At the ML-DFT (r2SCAN) level, GaRb5Te2F16 (I-4, #82) shows a strongest infrared line of 467 cm-1.